1. iron-cobalt-phosphorus amorphous alloy (71 at.% Fe, 19 at.% Co and 10 at.% P): ML-r2SCAN (remark: a learned potential made the glass) energy of formation ΔEf 0.0 eV atom⁻¹